| Compound | Space group | System | Theory | Remark | Result |
|---|---|---|---|---|---|
| Ru(101̄0) [P6₃/mmc] on La₄Ti₃O₁₂(101̄4) [R3̄] | - | - | ML-r2SCAN+rVV10 | this method failed a lab check | work of separation 1.7 J/m2 |
| a-Nb₀.₈Ca₀.₁₄B₀.₀₆O₁.₇₉N₀.₂₉ | - | - | ML-r2SCAN+rVV10 | a learned potential made the glass | Young modulus 84 GPa |
| SrPtSb₂ | I4/mmm, No. 139 | (100)-oriented surface | ML-PBEsol | - | surface energy σ 0.6 J/m2 |
| Nb2Ga7Mo50Ru7W | Pm-3 | - | ML-r2SCAN | - | predicted Eg 0.0 eV |